Properties predicted by machine learning for known or invented materials (not simulated directly):

crystal & space group & system & method & IP [eV] \\
\hline
Ba3YBi3 & P21/c & (001) surface, from the bulk band edges & ML-r²SCAN+rVV10 & 3.12 \\
BeGa2GeN4 & I-42m & (101) surface, from the bulk band edges & ML-HSE & 6.80 \\
BaSrZnSbAs & Cmc21 & (100) surface, from the bulk band edges & ML-HSE & 3.53 \\
LuVO4 & I41/amd & (001) surface, from the bulk band edges & ML-r²SCAN & 7.98 \\